ML estimates for real and hypothetical materials (not simulated directly).

Q: What does ML-r2SCAN and r2SCAN+rVV10 give for As2 F2 O6 Zr1 (space group P-1)?
A: The static dielectric constant κ is 8.

Task: estimate the ML-HSE06 hybrid DFT result for N1 Nb1 O3 Ti1 (space group Pca2_1).
Answer: static dielectric constant κ 49

Task: estimate the ML-r2SCAN and r2SCAN+rVV10 result for I4 Mg1 Pb1 (space group C2/m).
Answer: static dielectric constant κ 12

Q: What does ML-r2SCAN and r2SCAN+rVV10 give for Ba6 Cd3 O9 Sr1 Te1 (space group Cc)?
A: The static dielectric constant κ is 19.

Q: What does ML-r2SCAN meta-GGA give for F8 Ga1 Mg2 Na1 (space group Cmmm)?
A: The static dielectric constant κ is 5.6.

Q: What does ML-r2SCAN meta-GGA give for Al1 F9 La2 (space group P-3m1)?
A: The static dielectric constant κ is 10.

Q: What does ML-r2SCAN meta-GGA give for LiTlZrF6 (space group P-31c)?
A: The static dielectric constant κ is 11.

Q: What does ML-r2SCANh give for Ag3 S2 Sb1 Te4 W1 (space group C2)?
A: The static dielectric constant κ is 12.

Task: estimate the ML-r2SCAN meta-GGA result for Na2 O4 Sr1 (space group I-42d).
Answer: static dielectric constant κ 9

Task: estimate the ML-r2SCAN and r2SCAN+rVV10 result for CaAgBiTe3 (space group P21/m).
Answer: static dielectric constant κ 34

Task: estimate the ML-r2SCAN meta-GGA result for Ga2 Ge1 Mg1 O6 (space group C2/c).
Answer: static dielectric constant κ 9

Task: estimate the ML-r2SCAN and r2SCAN+rVV10 result for In7AlAs8 (space group C2).
Answer: static dielectric constant κ 15

Q: What does ML-r2SCAN+U and HSE06 give for F9 Ge3 Mo1 (space group Cc)?
A: The static dielectric constant κ is 8.

Task: estimate the ML-HSE06 hybrid DFT result for Cs2 O7 Sc4 (space group C2/m).
Answer: static dielectric constant κ 15

Q: What does ML-r2SCAN meta-GGA give for BaAg2Se2 (space group I41/amd)?
A: The static dielectric constant κ is 12.

Q: What does ML-r2SCAN+U+rVV10 and HSE06 give for Rb2MnI4 (space group Pnma)?
A: The static dielectric constant κ is 6.3.

Q: What does ML-r2SCAN meta-GGA give for Bi4 Ca1 Mg3 O10 (space group I4/mmm)?
A: The static dielectric constant κ is 43.

Q: What does ML-r2SCAN+U and HSE06 give for Al2 O7 P2 Sn1 (space group P2_1/c)?
A: The static dielectric constant κ is 7.

Task: estimate the ML-r2SCAN meta-GGA result for Gd3 O12 Sc4 Y1 (space group Pm).
Answer: static dielectric constant κ 27

Task: estimate the ML-r2SCAN meta-GGA result for La3AsO6 (space group Cmc21).
Answer: static dielectric constant κ 16

Task: estimate the ML-r2SCAN meta-GGA result for Ca1 O3 Si1 (space group P2_12_12_1).
Answer: static dielectric constant κ 8

Q: What does ML-r2SCAN and HSE06 give for Mn1 Mo2 O12 Sc2 (space group Pbcn)?
A: The static dielectric constant κ is 9.

Task: estimate the ML-r2SCAN and r2SCAN+rVV10 result for C2H6SrN8O4 (space group C2/c).
Answer: static dielectric constant κ 5.5

Task: estimate the ML-r2SCAN+U and HSE06 result for K6Y3Pu3FeCuO20 (space group Fm-3m).
Answer: static dielectric constant κ 19